film of MnTa on silica by ML-r2SCAN (remark: a learned potential made the glass) -> unrelaxed Wad 2.19 J m⁻²
film of Al₃W on hafnium oxide by ML-r2SCAN (remark: a learned potential made the glass) -> unrelaxed Wad 1.91 J m⁻²
film of Hf₃Ga on alumina by ML-r2SCAN (remark: a learned potential made the glass) -> unrelaxed Wad 2.79 J m⁻²
film of Cu₃Cr on silica by ML-r2SCAN (remark: a learned potential made the glass) -> unrelaxed Wad 0.52 J m⁻²